Estimates for ideal, clean interfaces

Pb (001) on a rock salt-structured KCl (001) substrate by ML-predicted r²SCAN+rVV10 (remark: this method failed a lab check: a work of adhesion's change between two substrates) -> work of separation 0.2 J/m²
R-3m PtCoO2(01-12) on Pm-3m FeCo(110) by ML-predicted r²SCAN+rVV10 -> work of separation 3.2 J/m²
R-3 CrI3(0001) on P42/mmc PtS(100) by ML-predicted r²SCAN+rVV10 -> work of separation 0.7 J/m²
P63/mmc NiSb(0001) on Pm-3n Mo3Si(100) by ML-predicted r²SCAN+rVV10 -> work of separation 4.4 J/m²
C2/m AlNbO4(20-1) on Pnma GeSe(001) by ML-predicted r²SCAN+rVV10 -> work of separation 0.4 J/m²
Pm-3m MgAu(100) on Fm-3m TiN(100) by ML-predicted r²SCAN+rVV10 -> work of separation 1.4 J/m²
Pm-3m HfRu(111) on Fd-3m LuRh2(111) by ML-predicted r²SCAN+rVV10 -> work of separation 4 J/m²
HoTl (111)/CoPt (001) interface by ML-predicted r²SCAN+rVV10 -> work of separation 3.7 J/m²
Fd-3m ScNi2(111) on P4/nmm ZrSiS(001) by ML-predicted r²SCAN+rVV10 -> work of separation 2 J/m²
Ag2GeS3 (100)/InN (10-10) interface by ML-predicted r²SCAN+rVV10 -> work of separation 0.8 J/m²
Cu (111)/BaO2 (110) interface by ML-predicted r²SCAN+rVV10 (remark: this method failed a lab check: work of separation) -> work of separation 0.7 J/m²
Sr (001) on an anti-CdI2-structured Ta2C (0001) substrate by ML-predicted r²SCAN+rVV10 (remark: this method has passed no lab check, and failed one on pairs that react) -> work of separation 1.9 J/m²
KZnF3 (110)/CdSnP2 (100) interface by ML-predicted r²SCAN+rVV10 -> work of separation 0.6 J/m²
SrSi6N8 (010)/4H SiC (10-10) interface by ML-predicted r²SCAN+rVV10 -> work of separation 2.6 J/m²
TaC (100)/ZnV2O6 (001) interface by ML-predicted r²SCAN+rVV10 (remark: this method failed a lab check: work of separation) -> work of separation 1.8 J/m²
Cmcm CaAg(001) on Pm-3m SrTl(111) by ML-predicted r²SCAN+rVV10 -> work of separation 1.3 J/m²